All values below are estimates from a machine-learned model of what the named method would give, not calculations or measurements. Some random noise has been added.

Note on the W interstitial where Lu3Si5 (AlB2 type with ordered vacancies) meets silicon(111) (remark: an idealized interface): segregation energy (energy change on moving the dopant from inside the semiconductor to its most stable interface site) with surrogate r²SCAN is -1.5 eV.
In this work, the bulk-to-interface transfer energy (dopant energy at the best interface site minus that in the semiconductor) for a single Ru interstitial at the interface of titanium digermanide on silicon(111) (remark: an idealized interface) at the surrogate r²SCAN level is -1.8 eV.
When Bi at a site normally held by Si at the plane of contact between Cr3Ge and SiGe(100) (remark: an idealized interface) is treated with surrogate r²SCAN, the interface segregation energy is about -1.20 eV.
Turning to a substitutional Be atom at an interface site in the rhodium silicide/silicon(100) stack (remark: an idealized interface), the surrogate r²SCAN interface segregation energy (lowest-energy interface site minus semiconductor bulk site) amounts to -1.7 eV.
The table lists the surrogate r²SCAN segregation energy (energy change on moving the dopant from inside the semiconductor to its most stable interface site) for Pd at an interstitial site where niobium-tin meets silicon(110) (remark: an idealized interface) as -2.4 eV.
With surrogate r²SCAN, the interface segregation energy (lowest-energy interface site minus semiconductor bulk site) for the rhodium silicide/silicon(110) interface with S on a host lattice site (remark: an idealized interface) is -1.8 eV.
The bulk-to-interface segregation energy obtained with surrogate r²SCAN for a substitutional N atom at an interface site in the tungsten mononitride/silicon(110) stack (remark: an idealized interface) is about -3.1 eV.
For substitutional Mg on the Si site where niobium meets silicon(100) (remark: an idealized interface), the surrogate r²SCAN segregation energy per atom (most stable interface position minus a position inside the semiconductor) is -2.0 eV.
The predicted interfacial segregation energy for an extra Ru atom between lattice sites at the interface of niobium disilicide on germanium(110) (remark: an idealized interface), using surrogate r²SCAN, is -3.3 eV.
